Machine-learning estimates, not calculations

Within ML-r2SCAN+rVV10, LaP(100) covered by PdSb2(100) (remark: this method failed a lab check: work of separation) is found to have a work of separation of 0.96 J/m^2.
BiInO3(100) covered by MoSe2(0001) was studied in ML-r2SCAN+rVV10, where its work of separation equals 0.39 J/m^2.